These calculated values have been blurred a little, so none is exact

| Formula | Symmetry | Case | Functional | Result |
|---|---|---|---|---|
| monoclinic HfO2 | P21/c | Mg on Hf's site next to S on O's site | approximate HSE06 | pairing energy for Mg_Hf⁻² + S_O⁺⁴ ⇌ (Mg_Hf–S_O)⁺² (> 0 is attractive) 4.29 eV |
| wurtzite GaN | P6₃mc | pair made of manganese at the gallium position and a vacant gallium site | approximate HSE06 | pairing energy for Mn_Ga⁺¹ + Va_Ga⁰ ⇌ (Mn_Ga–Va_Ga)⁺¹ (> 0 is attractive) 1.07 eV |